Estimates, from a fitted model

# ML-estimated bandgap [eV]; ML-estimated hardness [GPa]; ML-estimated Young's modulus [GPa]
Sn0.9In0.1Te, 0.26 0.65 54
BiRh2YO6, 1.2 9.5 174
TeTlO2, 2.8 1.54 39.1
CsTi0.78W1.22O6 (Fd-3m, no. 227), 3.3 5.9 126
CoNa2SiO4, 3.7 4.44 83
Ga3LiK2Se6, 2.7 1.61 36.0
Cu0.32Bi2Se2.55Te0.45, 0.53 1.10 46.1
CrZn2O5, 2.3 4.28 74
As0.96P0.04I3, 2.4 0.56 15.6
Ba3Zr2S6.94Se0.06, 1.3 2.75 77
Ga1.43Sb0.57Te0.015, 0.62 2.83 71
Tc2K5Cl13, 2.1 1.00 20.8
Nd4Si3S12, 3.0 3.13 69
TbYb0.3In2.7S6, 1.3 2.81 74
BiMo6I15, 1.3 1.27 21.6
YbNbGeIrO8, 2.3 10.1 170
CsO6W1.8Zn0.2, 3.4 4.66 89
AsSe0.6S0.4, 1.9 0.65 21.6
SnYAgS4, 1.6 2.62 58
Na0.1In1.65S2.9, 2.2 2.18 56
Cr2Na8Si3S13, 2.0 2.23 45.7
RbAu0.5Mn0.5S3, 1.5 1.68 30.3
Ag1.92Cu0.08ZnSnTe4, 0.76 1.49 42.9
Cs4GeP3.2As0.8Se12, 1.9 1.10 18.8
CdAg2As2S6, 2.0 1.15 36.8
Pd2SrSe4, 0.9 2.14 47.4
Eu0.98Ba0.02O, 1.1 5.2 137
GaInK2Te4, 1.6 1.06 28.8
Al0.95B0.05N (P63mc, no. 186), 6.0 18.4 324
K2.6Cs0.4AsSe3, 2.3 0.73 20.2
CaMnN3Na3, 1.0 3.32 84
Tl0.11K0.89PbBr3, 2.8 0.345 19.0